Sr2AcFe2AlO7 [Pc] was studied in ML-r2SCAN+U and HSE06, where its infrared intensity IIR of the strongest IR-active phonon equals 1005 km/mol.
Within ML-DFT (r2SCAN), LaAl(ScO3)2 [P1] is found to have an infrared intensity IIR of the strongest IR-active phonon of 1014 km/mol.
Rb2CuCoS4 [Pbcn] was studied in ML-r2SCAN+rVV10 and r2SCAN, where its infrared intensity IIR of the strongest IR-active phonon equals 192 km/mol.
Within ML-r2SCAN+U and HSE06, ZnSrO2 [I-42d] is found to have an infrared intensity IIR of the strongest IR-active phonon of 806 km/mol.
La6ErInS12 [Immm] was studied in ML-DFT (r2SCAN), where its infrared intensity IIR of the strongest IR-active phonon equals 2108 km/mol.
LaAl2N3 [Cmc21] was studied in ML-DFT (r2SCAN), where its infrared intensity IIR of the strongest IR-active phonon equals 1367 km/mol.
Ra4Ta2TeO12 [R3m] was studied in ML-DFT (r2SCAN), where its infrared intensity IIR of the strongest IR-active phonon equals 3885 km/mol.
Ag3AuO2 [R-3m] was studied in ML-DFT (r2SCAN), where its infrared intensity IIR of the strongest IR-active phonon equals 649 km/mol.
NaCo4GaO8 [F-43m] was studied in ML-DFT (r2SCAN), where its infrared intensity IIR of the strongest IR-active phonon equals 3531 km/mol.
Within ML-r2SCAN and HSE06, Gd3Er5O12 [P1] is found to have an infrared intensity IIR of the strongest IR-active phonon of 2039 km/mol.
Ca2NiF6 [P42/mnm] was studied in ML-r2SCAN+U and HSE06, where its infrared intensity IIR of the strongest IR-active phonon equals 889 km/mol.
Within ML-r2SCAN+rVV10 and r2SCAN, Ag2Sc4O7 [P63/mmc] is found to have an infrared intensity IIR of the strongest IR-active phonon of 4934 km/mol.
Within ML-DFT (r2SCAN), BaCa2Mg4Zn2Cr3N12 [Amm2] is found to have an infrared intensity IIR of the strongest IR-active phonon of 4483 km/mol.
Hf5Sb2As3O20 [P4/n] was studied in ML-DFT (r2SCAN), where its infrared intensity IIR of the strongest IR-active phonon equals 4848 km/mol.
Sr2CaCrN4 [Pmmn] was studied in ML-DFT (r2SCAN), where its infrared intensity IIR of the strongest IR-active phonon equals 2162 km/mol.
Li3Bi10Ir3O24 [Cc] was studied in ML-r2SCAN and HSE06, where its infrared intensity IIR of the strongest IR-active phonon equals 3505 km/mol.
BaP3 [C2/m] was studied in ML-DFT (r2SCAN), where its infrared intensity IIR of the strongest IR-active phonon equals 143 km/mol.
valentinite (Sb2O3) was studied in ML-DFT (r2SCAN), where its infrared intensity IIR of the strongest IR-active phonon equals 1340 km/mol.
MgGa2S4 [I-4] was studied in ML-DFT (r2SCAN), where its infrared intensity IIR of the strongest IR-active phonon equals 718 km/mol.
Within ML-DFT (r2SCAN), Ba3Nb2VO9 [P-3m1] is found to have an infrared intensity IIR of the strongest IR-active phonon of 5749 km/mol.
Within ML-r2SCAN+rVV10 and r2SCAN, LaIn3Se6 [P21/m] is found to have an infrared intensity IIR of the strongest IR-active phonon of 615 km/mol.
PdF2 [P21/c] was studied in ML-r2SCAN+rVV10 and r2SCAN, where its infrared intensity IIR of the strongest IR-active phonon equals 231 km/mol.
Within ML-r2SCAN+U and HSE06, Ag2Mn3As3O12 [C2/c] is found to have an infrared intensity IIR of the strongest IR-active phonon of 1637 km/mol.
Within ML-r2SCAN+U+rVV10 and HSE06, GaSi2F6 [C2/c] is found to have an infrared intensity IIR of the strongest IR-active phonon of 803 km/mol.
In4Ge3O12 [P1] was studied in ML-DFT (r2SCAN), where its infrared intensity IIR of the strongest IR-active phonon equals 1452 km/mol.
Within ML-DFT (r2SCAN), Rb2AlH4F [P4/mmm] is found to have an infrared intensity IIR of the strongest IR-active phonon of 3683 km/mol.
Within ML-r2SCAN and HSE06, Nd3YGe2Pd2O16 [P-1] is found to have an infrared intensity IIR of the strongest IR-active phonon of 2576 km/mol.
Within ML-r2SCAN and HSE06, BiIrO3 [Pn-3] is found to have an infrared intensity IIR of the strongest IR-active phonon of 1270 km/mol.
Within ML-DFT (r2SCAN), GaBi5O9 [C2] is found to have an infrared intensity IIR of the strongest IR-active phonon of 1540 km/mol.
CsHoSc3CuO7 [P-1] was studied in ML-r2SCAN+U and HSE06, where its infrared intensity IIR of the strongest IR-active phonon equals 2013 km/mol.
Within ML-DFT (r2SCAN), Rb5CuO2S [P4/mmm] is found to have an infrared intensity IIR of the strongest IR-active phonon of 895 km/mol.
Within ML-r2SCAN+rVV10 and r2SCAN, NiI2 [P21/c] is found to have an infrared intensity IIR of the strongest IR-active phonon of 58 km/mol.